## KxAg1−xNbO3 (x = 0.5)–LaScO3 heterointerface grown on SrTiO3(001)
an ML model of a dielectric-dependent hybrid + SOC results
remark: this method failed a lab check
hole barrier from the first layer into the second: 0.4 eV

## CaSnO3/PbSnO3 on PbHfO3(001)
an ML model of a dielectric-dependent hybrid + SOC results
remark: this method failed a lab check
hole barrier from the first layer into the second: -1.2 eV